These calculated values have been blurred a little, so none is exact

approximate HSE06 gives the Al_Si-Si_C pair in 4H-SiC (remark: Al_Si–Si_C(+4) may not be converged) a stabilization energy of the pair in Al_Si(0) + Si_C(+1) + 3 h⁺ → Al_Si–Si_C(+4) of 1.73 eV.

approximate HSE06 predicts that the Ca_Al-O_N complex in wurtzite AlN (space group P63mc) has a +1/0 thermodynamic level (from VBM) of 0.64 eV.

approximate HSE06 predicts that interstitial hydrogen beside chlorine on the oxygen site in alpha-Al2O3 (space group R-3c) has a binding energy (positive if they attract) (Cl_O(+1) + H_i(+1) → Cl_O–H_i(+2)) of 0.84 eV.

approximate r2SCAN predicts that the interstitial C atom carrying total charge +4 in TiO2 (anatase) has a rate-limiting migration barrier (in all three dimensions) of 1.11 eV.

approximate HSE06 predicts that a N_O substitution paired with silicon in place of one germanium atom in rutile GeO2 has a binding energy (positive if they attract) (N_O(-1) + Si_Ge(0) → N_O–Si_Ge(-1)) of 0.26 eV.

approximate HSE06 predicts that interstitially diffusing Mn with charge +1 in zinc-blende GaAs (unpaired electrons: 4) has a diffusion barrier (in all three dimensions) of 0.43 eV.

approximate HSE06 predicts that cadmium on the indium site beside a carbon atom occupying a phosphorus site in zinc-blende InP (space group F-43m) (remark: C_P–Cd_In can rearrange into a lower defect) has a binding energy for C_P(-1) + Cd_In(-1) + h⁺ → C_P–Cd_In(-1) of 0.42 eV.

approximate HSE06 gives the 1NN complex of Ca occupying one Hf site with the N_O substitutional defect in monoclinic HfO2 (remark: the host may rearrange around Ca_Hf–N_O(+5); Ca_Hf–N_O(+5) may not be converged; the host may rearrange around Ca_Hf(0); N_O(+5) may not be converged) a binding energy for Ca_Hf(0) + N_O(+5) → Ca_Hf–N_O(+5) of 1.56 eV.

approximate HSE06 gives a complex of germanium replacing a gallium atom and a hydrogen interstitial in wurtzite GaN a +2/0 level relative to the VBM of 2.44 eV.

approximate HSE06 predicts that S in place of one Si atom beside Ga in place of one Si atom in diamond cubic Si has a transition level above valence band (+1/0) of 1.03 eV.

approximate r2SCAN predicts that silicon migration by the interstitial mechanism in WS2 (space group P63/mmc) (bulk 2H, charge 0) has a migration enthalpy (within the (0 0 1) plane) of 0.69 eV.

approximate HSE06 gives interstitial H next to interstitial H in CuAu-type InGaAs2 (an ordered alloy) a pair binding energy (H_i(+1) + H_i(+1) + 2 e⁻ → H_i–H_i(0)) of 1.39 eV.

approximate HSE06 gives the Ga_Hf-Ti_Hf complex in HfZrO4 (space group Pc) (an ordered alloy) (remark: some electrons of Ga_Hf–Ti_Hf(-4) may be the host's own; the host may rearrange around Ga_Hf–Ti_Hf(-4)) a fixed-charge binding energy (q = -4) of -0.05 eV.

approximate HSE06 predicts that Ta on interstitial sites with charge +5 in ZnO (space group P63mc) (wurtzite) (remark: In r2SCAN a form with the displaced host atom further from the guest, or the host further rearranged, lies up to 0.8 eV below the lowest compact form) has an activation energy for migration (within the (0 0 1) plane) of 1.2 eV.

approximate HSE06 gives a complex of Ge on the Ga sublattice and an extra O atom between lattice sites at nearest-neighbour separation in β-Ga2O3 (space group C2/m) a binding energy (positive if they attract) (Ge_Ga(+1) + O_i(+1) → Ge_Ga–O_i(+2)) of -0.42 eV.

approximate HSE06 gives a single H interstitial paired with a vacancy left by a missing Ge atom at nearest-neighbour distance in diamond-cubic Ge (space group Fd-3m) a binding energy (positive if they attract) (v_Ge(-1) + H_i(-1) → v_Ge–H_i(-2)) of 2.25 eV.

approximate HSE06 gives Zn at a site normally held by In directly beside substitutional Sn on the In site in bixbyite In2O3 (space group Ia-3) a charge transition level (+1/0) below the conduction band minimum of 2.32 eV.

approximate HSE06 predicts that Zn interstitial carrying total charge 0 in zinc-blende BAs (remark: In r2SCAN a form with the displaced host atom further from the guest, or the host further rearranged, lies up to 0.3 eV below the lowest compact form) has a kinetic barrier to long-range diffusion (in all three dimensions) of 0.75 eV.

approximate HSE06 predicts that B on N's site next to Be on B's site in bulk hexagonal BN (remark: B_N–Be_B(+1) may not be converged) has a +1/0 level relative to the VBM of 1.61 eV.

approximate HSE06 predicts that the 1NN complex of Li substituting for Zn with interstitial F in InGaZnO4 (space group P2/m) (an ordered alloy) (remark: Li_Zn–F_i can rearrange into a lower defect; F_i(+1) can rearrange into a lower defect; F_i can rearrange into a lower defect) has a stabilization energy of the pair in Li_Zn(0) + F_i(+1) → Li_Zn–F_i(+1) of -0.12 eV.

approximate HSE06 gives the P_Si-Zr_Si complex in alpha-quartz SiO2 (space group P3221) (remark: the host may rearrange around P_Si–Zr_Si(-1)) a ε(+1/-1) above the valence band maximum of 5.67 eV.

approximate HSE06 gives substitutional magnesium on the zirconium sublattice beside a hafnium atom occupying a zirconium site in m-ZrO2 (remark: the host may rearrange around Hf_Zr–Mg_Zr(+1); the host may rearrange around Mg_Zr(+1)) a fixed-charge binding energy (q = +1) of 0.04 eV.

approximate HSE06 predicts that a complex of indium in place of one zinc atom and a H_i interstitial in zinc-blende ZnSe has a +2/0 thermodynamic level below the CBM of 1.67 eV.

approximate HSE06 predicts that B on Si's site next to Ti on Si's site in beta-Si3N4 (space group P63/m) has a binding energy in the neutral charge state of 0.55 eV.